Values estimated by a neural network for possibly hypothetical materials (not first-principles results):

Calculations on NaBa2(SO4)(SeO4)(OH) [P3121] with ML-r2SCAN yield a shear modulus of 22.0 GPa. With ML-r2SCAN, we obtain for tetragonal Ta₃Ga₆Ge₅Pt₆ [P4/mmm] a shear modulus of 46.0 GPa.